# A fitted model's guesses

Task: estimate the ML-r2SCAN result for GeS2 in Cmce.
Answer: electronic permittivity by r2SCAN 4.75

Task: estimate the ML-HSEsol result for ordered Ba$_{0.5}$Sr$_{0.5}$MgSn$_2$Se$_6$ in Cm.
Answer: electronic permittivity 6.78

Task: estimate the ML-r2SCAN result for Ge2ZrO6 in C2/c.
Answer: electronic permittivity 3.27

Task: estimate the ML-r2SCAN result for AgBiS2 in C2/c.
Answer: electronic permittivity 10.9

Q: What does ML-r2SCAN give for CaInAl3ON4 in C2?
A: The electronic permittivity by r2SCAN is 4.58.

Q: What does ML-r2SCAN give for AlKTe$_{2}$ in P$\bar{1}$?
A: The electronic permittivity is 4.80.

Task: estimate the ML-PBE0 result for Sc2AlGaO6 in Pmm2.
Answer: electronic permittivity 3.69

Q: What does ML-HSE06 give for AgYTe2 in P-3m1?
A: The electronic permittivity is 9.7.

Q: What does ML-r²SCAN and HSE06 give for BeZn$_{3}$Te$_{4}$ in P4$_{2}$nm?
A: The electronic permittivity is 7.15.

Q: What does ML-r2SCAN give for Re$_{2}$Zn$_{4}$VTaO$_{16}$ in P$\bar{1}$?
A: The electronic permittivity is 4.15.

Task: estimate the ML-r²SCAN and r²SCAN+rVV10 result for VBaCsS$_{4}$ in Pnma.
Answer: electronic permittivity 4.82

Task: estimate the ML-r2SCAN result for Mo$_{3}$AlO$_{6}$ in C2/m.
Answer: electronic permittivity 6.33

Task: estimate the ML-r2SCAN result for SnHg$_{2}$GeP$_{4}$ in I$\bar{4}$.
Answer: electronic permittivity 15.0

Task: estimate the ML-r2SCAN result for BeLa$_{6}$O$_{10}$ in Ia$\bar{3}$.
Answer: electronic permittivity by r2SCAN 4.05

Q: What does ML-HSE06 give for Ag$_{2}$BaSiS$_{3}$Se in P1?
A: The electronic permittivity is 5.54.

Q: What does ML-r2SCAN give for AlInCu$_{2}$Se$_{3}$S in P1?
A: The electronic permittivity by r2SCAN is 8.1.

Task: estimate the ML-r2SCAN result for Ga$_{3}$InMg$_{2}$Se$_{8}$ in P$\bar{3}$.
Answer: electronic permittivity by r2SCAN 6.47

Task: estimate the ML-HSE06 result for WSnFeO$_{6}$ in P4$_{2}$nm.
Answer: electronic permittivity 5.12

Task: estimate the ML-HSE06 result for CaPSi4O11 in Pna21.
Answer: electronic permittivity 2.35

Q: What does ML-HSE06 give for NbCu$_{3}$Te$_{2}$Se$_{2}$ in Cmm2?
A: The electronic permittivity is 7.44.

Q: What does ML-HSE06 give for Nb$_{6}$Fe$_{4}$Cu$_{3}$O$_{24}$ in P1?
A: The electronic permittivity is 5.14.

Q: What does ML-HSE06 give for Ho3Sc2Ga3O12 in Ia-3d?
A: The electronic permittivity is 3.71.

Task: estimate the ML-r2SCAN result for In$_{11}$ZnTe$_{4}$As$_{5}$P$_{4}$ in Pnma.
Answer: electronic permittivity by r2SCAN 10.8

Q: What does ML-HSE06, on the structure from r²SCAN+U give for CaGeO$_{2}$ in P1?
A: The electronic permittivity is 4.39.

Task: estimate the ML-r2SCAN result for BaSr3Cu2O6 in Pmm2.
Answer: electronic permittivity by r2SCAN 5.03

Q: What does ML-HSE06, on the structure from r²SCANh give for TaLi$_{8}$P$_{7}$N$_{16}$ in P2?
A: The electronic permittivity in HSE06 is 4.15.

Task: estimate the ML-r2SCAN result for GaInY$_{2}$SeS$_{3}$ in P1.
Answer: electronic permittivity by r2SCAN 8.5

Q: What does ML-HSE06 give for RbCaCO$_{3}$F in Cc?
A: The electronic permittivity is 2.32.

Q: What does ML-r2SCAN give for SrSbTe$_{2}$Pb in P1?
A: The electronic permittivity by r2SCAN is 15.8.

Task: estimate the ML-r²SCAN and r²SCAN+rVV10 result for AgMg$_{13}$AsSe$_{12}$S$_{3}$ in Pnma.
Answer: electronic permittivity 5.78

Q: What does ML-HSE06 give for Y$_{3}$Li$_{4}$SbS$_{8}$ in R$\bar{3}$m?
A: The electronic permittivity is 6.08.

Q: What does ML-r²SCAN and HSE06 give for NbFeYCaO$_{6}$ in Pm?
A: The electronic permittivity is 4.59.